Neural-network predictions for possibly hypothetical materials (not simulated directly):

With ML-HSE06 hybrid DFT, we obtain for a (110)-oriented KAg3Te4O3F14 surface (Cm) (from the bulk band edges) an ionization potential of 7.08 eV.
Calculations on a (010)-oriented Zn3Cr2O9 surface (P21/m) (from the bulk band edges) with ML-HSE06 hybrid DFT yield an ionization potential of 8.25 eV.
With ML-r2SCAN+rVV10, we obtain for a (101)-oriented chalcopyrite CdSiSb2 surface (from the bulk band edges) an ionization potential of 4.34 eV.
With ML-HSE06 hybrid DFT, we obtain for a (100)-oriented TiW2O8 surface (Pmn21) (from the bulk band edges) an ionization potential of 9.20 eV.
Calculations on a (101)-oriented CrCu5NiP2O12 surface (P21/m) (from the bulk band edges) with ML-HSE06 hybrid DFT yield an ionization potential of 6.83 eV.
With ML-r2SCAN meta-GGA, we obtain for a (100)-oriented C8H7O2RbTe surface (P21/c) (from the bulk band edges) an ionization potential of 4.21 eV.
Calculations on a (102)-oriented AgInSiS4 surface (I-4) (from the bulk band edges) with ML-r2SCAN+rVV10 yield an ionization potential of 6.68 eV.
With ML-HSE06 hybrid DFT, we obtain for a (010)-oriented BaZnS2 surface (Pnma) (from the bulk band edges) an ionization potential of 5.41 eV.